Estimates, from a fitted model

# ML-estimated Debye temperature θ_D [K]; ML-estimated thermal conductivity [W/(m K)]; ML-estimated volume per atom [Å³/atom]
LaAlAu2 is 163 14.8 21.4
Cs6PO5Cl is 148 0.53 27.8
Ca0.52S0.48Rh3P is 300 9.1 14.88
LiTeO3 is 415 2.45 11.30
ZrTa2Ge2 (I4/mmm) is 331 14.0 17.42
SrFe2S4 is 258 2.69 21.4
Sr2MgAs2 is 269 1.47 28.5
SrCu4Ge12 is 315 15.4 18.50